Estimated by a model fitted to DFT

| Formula | Method | Remark | Work of separation [J/m2] |
|---|---|---|---|
| LiCl(100) [Fm-3m]/InSe(0001) [R3m] | surrogate r2SCAN+rVV10 | - | 0.2 |
| Pd3Sn(110) [Pm-3m]/ThRh3(100) [Pm-3m] | surrogate r2SCAN+rVV10 | - | 3.8 |
| Ce(111) on MoC(10−11) (tungsten carbide structure) | surrogate r2SCAN+rVV10 | this method has passed no lab check, and failed one on pairs that react | 3.5 |
| TiN(100) [Fm-3m]/CsF(100) [Fm-3m] | surrogate r2SCAN+rVV10 | this method failed a lab check: work of separation | 0.6 |
| IrGe4(10-11) [P3_121]/AuSn4(010) [Ccce] | surrogate r2SCAN+rVV10 | - | 1.1 |
| RuAl(100) [Pm-3m]/SnO(001) [P4/nmm] | surrogate r2SCAN+rVV10 | this method failed a lab check: work of separation | 2.2 |
| RhSi(110) [P2_13]/CaZrO3(001) [Pnma] | surrogate r2SCAN+rVV10 | this method failed a lab check: work of separation | 1.4 |
| P-6m2 MoP(10-10) on Fm-3m Ca(110) | surrogate r2SCAN+rVV10 | - | 2.8 |
| Zr3Te(100) [I-4]/RbGeI3(100) [Pm-3m] | surrogate r2SCAN+rVV10 | this method failed a lab check: work of separation | 1.8 |
| P63/mmc Sm(0001) on I4/mcm CuAl2(211) | surrogate r2SCAN+rVV10 | - | 2.6 |
| TiN(100) [Fm-3m]/LiGa(100) [Fd-3m] | surrogate r2SCAN+rVV10 | - | 1.7 |
| Pnma Ru2Si(100) on Pnma PdGe(011) | surrogate r2SCAN+rVV10 | - | 3.5 |
| MgPd(110) [Pm-3m]/NaHoS2(10-14) [R-3m] | surrogate r2SCAN+rVV10 | this method failed a lab check: work of separation | 1 |
| Zn(0001) [P6_3/mmc]/NaCl(110) [Fm-3m] | surrogate r2SCAN+rVV10 | this method failed a lab check: work of separation | 0.4 |
| Cmcm NbB(001) on F-43m BeSe(110) | surrogate r2SCAN+rVV10 | this method failed a lab check: work of separation | 1.3 |
| SnSe(010) [Cmcm]/Ba5Nb4O15(0001) [P-3m1] | surrogate r2SCAN+rVV10 | - | 0.4 |